Machine-learning estimates for known or invented materials (not simulated directly):

| Formula | Space group | Functional | Estimated band gap [eV] |
|---|---|---|---|
| Al1 F12 Li1 Np2 | P4332, cubic | ML-HSE06 hybrid DFT | 4.00 |